Estimates, from a fitted model

# ML-estimated static dielectric constant; ML-estimated volume per atom [Å³]; ML-estimated fundamental band gap [eV]; ML-estimated linear coefficient of thermal expansion [10⁻⁶/K]; ML-estimated heat conductivity [W/(m K)]
TbSbO₄ | 13 12.89 4.1 7.1 4.97
BaY2Zn2SeO9 | 14 13.61 3.9 10.8 1.79
DyBr₀.₃I₂.₇ | 7.3 41.3 3.5 25.0 0.71
Zn0.95Ni0.05H2 | 10 10.52 4.0 22.2 2.71
K₃Hg₂F₇ | 9 17.87 4.3 21.5 1.31
Sr₂Ni(BrO)₂ | 9 19.52 2.6 19.2 2.50
Na₁.₉H₀.₁C₂O₄ | 5.8 11.84 4.2 26.2 2.23
BaTa2P2O11 | 31 14.31 4.0 6.4 2.75
NaIn(PbO₃)₂ | 15 13.45 2.2 12.7 3.58
Sr₁.₂Ca₀.₈Y₀.₀₃₆NbInO₆.₀₅₄ | 26 13.04 3.7 9.5 2.09
Ni₃Ag₅F₁₁ | 7.7 12.77 3.7 17.7 1.44
Cd0.1Zn1.9SiO4 | 6.8 12.45 5.2 2.3 5.2
Sr₃YNb₃O₁₂ | 35 13.47 4.2 11.2 1.15
Fe₂VO₃(PO₄) | 12 11.60 1.7 6.7 3.24
AgTa0.7Nb0.3O3 (Pbcm) | 340 12.21 2.9 8.4 1.71
Sr₁.₄₆Ba₀.₅₄LuNbO₆ | 32 14.06 3.9 8.4 1.98